Q: What does ML-r²SCAN on a learned potential's paths give for Sn migration by the vacancy mechanism in Ca6Cu2Sn7 (C2/m) (path: the easiest)?
A: The diffusion energy barrier is 0.81 eV.

Task: estimate the ML-r²SCAN result for an O9ScV3(001) slab (No. 4) (from the bulk band edges).
Answer: ionization potential (IP) 8.76 eV

Q: What does ML-r²SCAN+rVV10 give for amorphous Hf97Ba3 oxide (remark: a learned potential made the glass)?
A: The energy of formation from the elements is -3.73 eV per atom.

Q: What does ML-r²SCAN with HSE06's shift give for melt-quenched amorphous As26In21P53 (remark: a learned potential made the glass; this method failed a lab check)?
A: The predicted Tauc-plot optical bandgap is 1.64 eV.

Task: estimate the ML-r²SCAN+rVV10 result for bilayer Ta2Pd3Se5 (remark: this method failed a lab check).
Answer: separation work 0.363 J m-2

Task: estimate the ML model of a dielectric-dependent hybrid+SOC result for the Y0.5Bi0.5InO3/Ba0.5Sr0.5TiO3 heterojunction (substrate: LaAl0.75Sc0.25O3(001)) (remark: this method failed a lab check).
Answer: conduction band offset Ec(Ba0.5Sr0.5TiO3) − Ec(Y0.5Bi0.5InO3) -1.55 eV

Q: What does ML-GGA-PBEsol give for a ScZr8(11-20) slab (No. 156)?
A: The surface energy γ is 1.78 J m-2.

Task: estimate the ML-r²SCAN result for CaSi in contact with amorphous ZrO2 (remark: a learned potential made the glass).
Answer: unrelaxed Wad 2.63 J m-2